# Learned estimates of DFT results for known or invented materials

ML-r2SCAN+rVV10 run on wolframite-type gallium niobate finished: predicted band gap = 3.48 eV
ML-DFT (r2SCAN) run on SiGe (001)–Pd3Pb interface finished: interface energy = -0.45 J/m²
ML-HSE06 on a learned potential's paths run on Ca2GeNa4Se2 (P-3m1), vacancy-mediated Ge self-diffusion, ion charge: 1, path: the easiest finished: migration barrier = 1.86 eV
ML-DFT (r2SCAN) run on CdZr on amorphous ZrO2 with 2 O/nm² between them (remark: a learned potential made the glass) finished: unrelaxed work of separation = 3.37 J/m²
ML-r2SCAN+rVV10 run on Ag12Ba4K6Se13 (Im-3) finished: mean electron effective mass = 0.236 electron masses
ML-DFT (r2SCAN) run on La2S2Se (P-1) finished: shear modulus = 23.8 GPa
ML-DFT (r2SCAN) run on Al3As2NaSi (P3m1) finished: electronic permittivity by r2SCAN = 9.3
ML-hybrid DFT (HSE06) run on Rb2Se4Zn3 (Ibam) finished: formation energy = -1.06 eV per atom
ML-r2SCAN+rVV10 run on non-crystalline Sn53Se35Te8S4 (remark: a learned potential made the glass) finished: formation energy = -0.20 eV/atom
ML-r2SCAN+rVV10 with HSE06 band edges run on I41/amd HfSiO4(101) on P-3m1 HfS2(0001) finished: valence offset (film less substrate) = 0.00 eV
ML-DFT (r2SCAN) run on PtSrZn4 (P-6m2), single Zn ↔ Pt site swap, charge: 0 finished: energy to exchange two nearby atoms = 0.30 eV
ML-hybrid DFT (HSE06) run on HfN4NbTi (Amm2) finished: predicted band gap = 0.00 eV
ML-DFT (r2SCAN) run on amorphous Zr60W32Al8 oxide (remark: a learned potential made the glass) finished: static dielectric constant = 16.6
ML-r2SCAN+rVV10 with HSE06 band edges run on P63mc CdSe(11-20) on P63/mmc MoSe2(0001) finished: valence offset (film less substrate) = -0.66 eV
ML-DFT (r2SCAN) run on Mg6Pd2PtRh3 (Pmm2) finished: plasma frequency = 4.98 eV
ML-r2SCAN+rVV10 run on Ti2CCl2/ML PtS2 contact finished: unrelaxed work of separation = 0.24 J/m²
ML-r2SCAN with HSE06 band edges run on Ga2AsSb (001)–HfC interface (remark: this method failed a lab check) finished: electron barrier = 0.02 eV
ML-DFT (r2SCAN) run on MnRh(210) surface (Pm-3m) finished: surface energy = 2.21 J/m²
ML-r2SCAN+rVV10 with HSE06 band edges run on Rh(111) on ScN(001) (rock salt structure) finished: electron barrier = 0.10 eV
ML-DFT (r2SCAN) run on amorphous SiO2/HfO2 with an oxide layer of 50% P and 50% V (remark: a learned potential made the glass; this method failed a lab check; the HfO2 is largely crystalline) finished: threshold shift = -0.387 V
ML-r2SCAN+rVV10 run on AsBr3PoRaZn3 (Pm) finished: formation energy = -1.04 eV per atom
ML-DFT (r2SCAN) run on Ca2Ti3Zn3Ge2 (P-6m2), (0001) surface finished: work function = 2.43 eV
ML-DFT (r2SCAN) run on Ba2BeCu3As4 (Pmn21) finished: plasma frequency = 3.70 eV
ML-r2SCAN+rVV10 with HSE06 band edges run on P63/mmc NbSe2(0001) on C2/c CaAl4O7(100) (remark: this method failed a lab check) finished: electron barrier = 4.30 eV